Surrogate-model predictions for materials that may not exist (not simulated directly)

[ML-r2SCAN meta-GGA] Bi3S4 (R-3), neutral Bi vacancy, Bi-rich: defect formation enthalpy ΔHf = -0.78 eV
[ML-HSE06 with spin–orbit coupling] Al0.4375Ga0.5625As/Ga0.375Al0.625As0.875Sb0.125 on InP(001) (remark: this method failed a lab check): conduction-band edge of the second layer above that of the first layer = 0.14 eV
[ML-r2SCAN+rVV10] Fe(110) on top of Sr2TiO4(001) (remark: this method failed a lab check): work of separation W_sep = 1.24 J m-2
[ML-RPBE] IrCu3In4(10-10) (P-3m1, No. 164): H2O adsorption energy (RPBE) = -0.16 eV
[ML-rev-vdW-DF2] La3CuSi6Ni2 (P4/nmm): estimated Eg = 0.00 eV
[ML-r2SCAN meta-GGA] HgCdGeO4 (Cmcm, No. 63): mh* = 1.63 m_e
[ML-r2SCAN with HSE06 band edges] ScVO4 (I41/a, No. 88), F incorporated on the O sublattice (F_{O}), at the allowed chemical potentials that minimize its formation energy (remark: further charges may be stable): midgap formation energy = -0.03 eV
[ML-r2SCAN meta-GGA] Ti5Mn5Nb2Al8Ni30 (P4mm, No. 99): shear modulus of elasticity = 84 GPa
[ML-r2SCAN+rVV10] Os(0001) on top of V2C(111) (remark: this method failed a lab check): work of separation W_sep = 4.48 J m-2
[ML-r2SCAN+rVV10 with HSE06 band edges] Zn(0001) on top of Sr2TiO4(001): Schottky barrier to the conduction band = 0.60 eV
[ML-r2SCAN meta-GGA] a-Co0.37Fe0.21Si0.12B0.3 (remark: a learned potential made the glass): mass density = 7.13 g cm⁻³
[ML-HSE06 hybrid DFT] Ba2PbGa2O6 (I4/mmm, No. 139): estimated Eg = 2.33 eV
[ML-r2SCAN+rVV10 with HSE06 band edges] Ge4Te3S (P-1, No. 2), S monovacancy (VS), at the allowed chemical potentials that minimize its formation energy (remark: further charges may be stable): midgap formation energy = 1.41 eV
[ML-r2SCAN meta-GGA] TiCu6Ag5 (Cmmm, No. 65): unscreened plasma frequency = 4.03 eV
[ML-r2SCAN with hybrid band edges] amorphous Si0.7Ge0.3O2 on 4H-SiC (remark: a learned potential made the glass; this method failed a lab check): CBO (barrier for electrons) = 1.92 eV
[ML-r2SCAN+rVV10] LiBr(100)/Cr5B3(112) stack (remark: this method failed a lab check): work of separation W_sep = 1.12 J m-2
[ML-r2SCAN+rVV10] Cs2SnP2 (Ibam, No. 72), Sn and Cs on each other's sites, charge: 0: site-exchange energy for two neighboring atoms = 2.90 eV
[ML-r2SCAN+rVV10] AgAlTe2(101)/Zr3GeO8(001) stack (remark: this method failed a lab check): work of separation W_sep = 0.66 J m-2
[ML-r2SCAN+rVV10 with HSE06 band edges] K3Bi(0001) contacted by Sb2Te(0001) (remark: this method failed a lab check): Schottky barrier to the conduction band = 0.13 eV
[ML-r2SCAN meta-GGA] ZnRh7Al7PbAs16(22-1) (C2, No. 5): surface energy γ = 1.08 J m-2
[ML-r2SCAN meta-GGA] a-In0.14Sn0.07Ge0.18Se0.61 (remark: a learned potential made the glass): static relative permittivity εr = 16.6
[ML-r2SCAN meta-GGA] SrMgNF (P4/nmm), (102) surface: valence band maximum below the vacuum level = 2.88 eV
[ML-r2SCAN+rVV10] Li(111)/AlInN2(100) [wurtzite (11-20)] stack (remark: this method failed a lab check): work of separation W_sep = 2.42 J m-2
[ML-r2SCAN meta-GGA] HfZrMnSn (F-43m, No. 216), neutral Mn monovacancy (VMn), Mn-rich limit: defect formation enthalpy ΔHf = 0.46 eV